Tl2ReOCl5 (P1)
functional: ML-r2SCAN+U+rVV10 shifted to the HSE06 gap
direct absorption at 589 nm: 1.3 per μm

Co(0001) on PtSi(011)
functional: ML-r2SCAN+rVV10
remark: this method failed a lab check
contact angle: 76 degrees

RhAg4 (P4/mmm)
functional: ML-DFT-r2SCAN
wavelength (dip in reflectance): 463 nm

Zn3La7O13I (R3c)
functional: ML-DFT-r2SCAN
universal anisotropy index: 0.150

Zr4BN3 (I4/mmm)
functional: ML-r2SCAN+rVV10
reflectance (dip in reflectance): 32.9 %

Fe3Co4Sn (P4/mmm)
functional: ML-DFT-r2SCAN
reflectance (550 nm): 56.7 %

Co3Al5 (R-3m)
functional: ML-DFT-r2SCAN
mean sound speed: 4.73 km/s

Ba3IrO6 (Fm-3m), absolute temperature 300 K
functional: ML-DFT-r2SCAN
median lifetime (heat carriers): 3.43 ps

AlCr9Ir6Rh16 (P-31m)
functional: ML-DFT-r2SCAN
unscreened plasma energy of free electrons: 3.82 eV

Ge0.27Se0.66S0.07 glass
functional: ML-r2SCAN+rVV10
remark: a learned potential made the glass
mean bond length: 2.360 Å

C14H12NiN4O2 (C2/c)
functional: ML-r2SCAN+rVV10 shifted to the HSE06 gap
efficiency of an ideal solar cell 0.5 μm thick by direct absorption: 0.3 %

Ag2Ni3(PO4)2(OH)2 (C2/m)
functional: ML-r2SCAN+U
vibrational free energy (1000 K): -161 meV/atom